Estimated by a model fitted to DFT

Calculations on a film of Nb3Ge (100) on Fe (110) with estimated r²SCAN+rVV10 yield a work of separation of 4.1 J/m².
Calculations on a film of Sb2Te3 (0001) on rhombohedral Ga2O3 (0001) with estimated r²SCAN+rVV10 yield a work of separation of 0.4 J/m².
With estimated r²SCAN+rVV10, we obtain for a film of CoGe (001) on HfC (100) a work of separation of 2.8 J/m².
Calculations on a film of BeSiN2 (100) on AlNbO4 (20-1) with estimated r²SCAN+rVV10 yield a work of separation of 1.1 J/m².
Calculations on I4/mmm SnF4(001) on R-3m NaYS2(10-14) with estimated r²SCAN+rVV10 yield a work of separation of 0.6 J/m².
Calculations on a film of Ca4P2O (110) on ilmenite-type CaSnO3 (01-12) with estimated r²SCAN+rVV10 yield a work of separation of 1.1 J/m².
Calculations on a film of V3S (101) on InP (110) with estimated r²SCAN+rVV10 (remark: this method failed a lab check: work of separation) yield a work of separation of 2.5 J/m².
With estimated r²SCAN+rVV10, we obtain for Fm-3m Ag(111) on C2/c Ta2O5(100) (remark: this method failed a lab check: work of separation) a work of separation of 0.7 J/m².